All values below are estimates from a machine-learned model of what the named method would give, not calculations or measurements. Some random noise has been added.

Within ML-HSE06, the binding energy (positive if they attract) (between neutral defects) for a complex of a vanadium interstitial and a zinc-for-zirconium substitution in monoclinic ZrO2 (P21/c, #14) comes to 6.2 eV.
Estimated pair binding energy for one O atom in place of a host S atom and P substituting for W on neighbouring sites in monolayer WS2 (remark: all defects neutral) (ML-HSE06): 0.4 eV.
If ML-HSE06 is used for La on Al's site next to Si on As's site in zinc-blende AlAs (F-43m), the resulting association energy for neutral defects (positive if bound) is 0.2 eV.
With the ML-HSE06 functional, the binding energy (positive if they attract) (between neutral defects) for the H_C–Y_Si complex in 3C-SiC (F-43m) works out to 2.5 eV.
The table lists the ML-HSE06 association energy (neutral pair from neutral constituents, positive = bound) for the complex formed by a hydrogen dopant on an oxygen site and interstitial iron ($\mathrm{H_{O}}$–$\mathrm{Fe_{i}}$) in zinc(II) oxide as about 1.0 eV.
Using ML-HSE06, we find that the pairing energy (positive = bound) for neutral pair from neutral constituents for a fluorine–chromium defect pair (F_i–Cr_i) in cuprite (Cu2O) is about 2.99 eV.
In the ML-HSE06 description of Co at the Ti position paired with Ag at an interstitial site in anatase titania, the binding energy (positive = bound) for neutral defects is 3.1 eV.
The predicted binding energy (positive if they attract) (between neutral defects) for the Pd-O pair (Pd$_{\mathrm{Al}}$–O$_{\mathrm{i}}$) in wurtzite AlN (#186), using ML-HSE06, is 1.3 eV.
Note that the ML-HSE06 association energy for neutral defects (energy cost of separating the pair) for the complex formed by selenium incorporated on the oxygen sublattice and nitrogen in an interstitial position in zinc(II) oxide is about -0.2 eV.
Question: For a pair made of substitutional Cl on the O site and interstitial Hf in antiferrodistortive SrTiO3, what is the binding energy (positive if they attract) (between neutral defects) in ML-HSE06? Answer: 0.1 eV.
